| crystal | theory | remark | result |
|---|---|---|---|
| In0.1875Al0.625Ga0.1875As/GaAs grown on GaAs0.875P0.125(001) | ML-HSE06 + spin-orbit coupling | this method failed a lab check | hole barrier from In0.1875Al0.625Ga0.1875As into GaAs -0.27 eV |
| In0.875Al0.125As0.6875P0.3125/In0.3125Ga0.6875P0.125Sb0.875 grown on GaSb(001) | ML-HSE06 + spin-orbit coupling | this method failed a lab check | hole barrier from In0.875Al0.125As0.6875P0.3125 into In0.3125Ga0.6875P0.125Sb0.875 -0.65 eV |